Tb₂MgS₄ [Fd-3m, #227], Tb_S, in the growth that favours it most by ML-r2SCAN with HSE06 band edges (remark: further charges may be stable) → formation energy with the Fermi level at midgap 0.91 eV
RaClF [P4/nmm, #129], (001) slab, from the bulk band edges by ML-r2SCAN meta-GGA → E_vac − E_VBM 7.45 eV
R3m GeTe(11-20) on Pm-3m BaSnO3(110), fit 2 by ML-r2SCAN+rVV10 with HSE06 band edges → hole barrier from GeTe into BaSnO₃ 3.11 eV
LiSrGa₂AlN₄ [Cc, #9] by ML-r2SCAN meta-GGA → rigidity modulus 88 GPa
amorphous SiO₂–HfO₂ dielectric stack incorporating a layer of Ba–Sn–O with cation fractions of 50% Ba and 50% Sn by ML-r2SCAN meta-GGA (remark: a learned potential made the glass; this method failed a lab check; the HfO2 is largely crystalline) → threshold voltage shift -0.796 V
PtTa on a-ZrO₂, interfacial oxygen 7 nm⁻² by ML-r2SCAN meta-GGA (remark: a learned potential made the glass) → unrelaxed W_sep 3.37 J m⁻²
Li₂YAlS₄ [P-1, #2] by ML-r2SCAN meta-GGA → formation enthalpy -1.74 eV/atom
NaCe₂N₃ [Immm, #71], O_N, in the growth that favours it most by ML-r2SCAN with HSE06 band edges (remark: further charges may be stable) → formation energy with the Fermi level at midgap -0.28 eV
Sc3IrO6 [R-3], interstitial Na by an ML model of the study of a defect (r2SCAN, against HSE06's band edges) (remark: further charges may be stable) → defect formation energy at mid-gap under the most favorable growth conditions 3.78 eV
Ca₄Te₃S [P2/c, #13] by ML-r2SCAN+rVV10 → K0 45.4 GPa
Ba₂Sb₂O₇ [P-1, #2] by ML-r2SCAN meta-GGA → static εr 11.2
C₁₅H₁₀Br₂N₂O₂ [P-1, #2] by ML-r2SCAN meta-GGA → ε∞ 3.21
Y5Ta4CoNiB2 [Cmcm] by ML-r2SCAN meta-GGA → formation enthalpy -0.19 eV/atom
a-Ge₄₆S₄₅Te₉ by ML-r2SCAN+rVV10 (remark: a learned potential made the glass) → density (d) 3.87 g cm⁻³
monolayer WSi2N4 on Ta2Se by ML-r2SCAN+rVV10 with HSE06 band edges (remark: this method failed a lab check) → Schottky barrier height for electrons 0.84 eV
KTaO₃/K₀.₅Na₀.₅Ta₀.₇₅Nb₀.₂₅O₃, coherently strained to (001)-oriented PbTiO₃ by an ML model of a dielectric-dependent hybrid + SOC (remark: this method failed a lab check) → electron barrier from KTaO₃ into K₀.₅Na₀.₅Ta₀.₇₅Nb₀.₂₅O₃ -0.11 eV
YAl₃V₂₄C₁₄ [P3m1, #156], (10-12) slab by ML-r2SCAN meta-GGA → surface energy σ 2.53 J m⁻²
a-SnO₂-ZrO₂-Nb₂O₅ (molar ratio 62.1:32.6:5.3) by ML-r2SCAN+rVV10 (remark: a learned potential made the glass) → ΔEf -2.45 eV/atom
La₂ZnNi₃Ge₄ [P-4m2, #115], Zn/Ni site exchange, charge: 0 by ML-r2SCAN meta-GGA → energy cost of swapping two nearby atoms 0.18 eV
Mn₅Fe₃(VO₄)₆ [P-1, #2] by ML-r2SCAN+U → K0 121 GPa
amorphous Y₂O₃/La₂O₃-doped HfO₂ (10.1 mol% Y₂O₃ and 1.7 mol% La₂O₃) by ML-r2SCAN with HSE06's shift (remark: a learned potential made the glass; this method failed a lab check) → estimated Tauc optical gap 5.51 eV
TiNbCP [P6/mmm, #191] by ML-r2SCAN meta-GGA → intraband plasma frequency 2.74 eV
AcYO₃ [C2, #5] by ML-r2SCAN meta-GGA → ε∞ 3.87
YIr4P2 [I41md] by ML-r2SCAN meta-GGA → average linear thermal expansion coefficient at room temperature 7.4 ppm/K